Values estimated by a neural network for known or invented materials (not calculations)

According to ML-HSE06 + spin-orbit coupling, the GaAs0.5625P0.4375/Si0.125Ge0.875 heterojunction, coherently strained to (001)-oriented Si0.5Ge0.5 (remark: this method failed a lab check) has a conduction band offset (Si0.125Ge0.875 relative to GaAs0.5625P0.4375) of -0.15 eV.

At the ML-r2SCAN level, Cs2Li5Pr3Mo12O44 in P-1 shows a valence-band hole effective mass of 26.5 m0.

At the ML-r²SCAN+rVV10 with HSE06 band edges level, an YZn(110)/BAs(111)B stack, fit 2 (remark: this method failed a lab check) shows an n-SBH of 1.20 eV.

According to ML-HSE06 + spin-orbit coupling, the Hg0.5625Zn0.125Mg0.3125Se0.625Te0.375/Al0.75Ga0.25Sb heterojunction, coherently strained to (001)-oriented GaSb (remark: this method failed a lab check) has a valence band offset (Hg0.5625Zn0.125Mg0.3125Se0.625Te0.375 relative to Al0.75Ga0.25Sb) of -0.61 eV.

At the ML-r2SCAN level, orthorhombic Rh4Cu5In4La5 in No. 64 shows a shear modulus of 26.4 GPa.

According to ML-r²SCAN with HSE06's shift, amorphous Hf85Ba15 oxynitride with 41% N (remark: a learned potential made the glass; this method failed a lab check) has an estimated E_g (Tauc) of 3.37 eV.

According to ML-r²SCAN+rVV10, the (010) surface of MgAl2GeAs4 in Pmn21 has a γ_surf of 0.74 J m⁻².

At the ML-r2SCAN level, an isolated Sc solute atom in hexagonal bismuth (Bi) in No. 191 shows a ΔH_sol (elemental solute reference) of -0.51 eV.

According to ML-HSE06, triclinic C14H10FN3O in No. 2 has an estimated E_gap of 3.47 eV.

According to ML-r²SCAN with HSE06's shift, Ge29Sn23Se48 glass (remark: a learned potential made the glass; this method failed a lab check) has an estimated E_g (Tauc) of 0.78 eV.

At the ML-r²SCAN+rVV10 level, 62.3CaO-19.8Nb2O5-18HfO2 glass (mol%) (remark: a learned potential made the glass) shows a density (d) of 4.67 g/cm3.

According to ML-r2SCAN, monoclinic AuSnTeO6 in No. 15 has an incompressibility of 106 GPa.

At the ML-r²SCAN+rVV10 level, a (001)-oriented orthorhombic La5Si3N9 surface in No. 64 shows an IP of 4.34 eV.

According to ML-r²SCAN+rVV10, monoclinic Cs5H3I2 in No. 12 has an electron effective mass of 0.70 m0.

At the ML-HSE06 + spin-orbit coupling level, the AlAs/In0.375Ga0.625As0.1875P0.8125 heterojunction, coherently strained to (001)-oriented GaAs (remark: this method failed a lab check) shows a valence band offset (AlAs relative to In0.375Ga0.625As0.1875P0.8125) of -0.22 eV.

At the ML-r2SCAN level, a (100)-oriented cubic Ir3Zn surface in No. 221 shows a γ_surf of 2.28 J m⁻².

At the ML-PBEsol level, orthorhombic Rh6Ru4U5 in No. 65 shows a room-temperature resistivity of 71 uOhm cm.

According to ML-r²SCAN+rVV10, 49.2GeO2-39.1HfO2-11.7Al2O3 glass (mol%) (remark: a learned potential made the glass) has a Young's modulus of 104 GPa.

At the ML-r²SCAN with HSE06 band edges level, a Ni3Sn4/diamond(111) Schottky contact (remark: this method failed a lab check) shows an n-SBH of 4.22 eV.

According to ML-r²SCAN+U, monoclinic MnCoBi2O6 in No. 14 (remark: without LO-TO splitting) has a highest Γ-point phonon frequency of 608 cm^-1.

At the ML-r²SCAN with HSE06 band edges level, the Sb_Ge defect in monoclinic CdCu2GeSe3S in No. 8 (remark: further charges may be stable) shows a trap level E_t − E_v (+/0) of 0.80 eV.

At the ML-r2SCAN level, orthorhombic NbTiGe4 in No. 63 shows an estimated E_gap of 0.00 eV.

According to an ML model of a dielectric-dependent hybrid + spin-orbit coupling, PbZrO3/KTaO3 on KNbO3(001) (remark: this method failed a lab check) has a valence band offset (PbZrO3 relative to KTaO3) of 0.95 eV.

According to ML-r2SCAN, triclinic RbKAgO4N in No. 2 has a valence-band hole effective mass of 2.26 m0.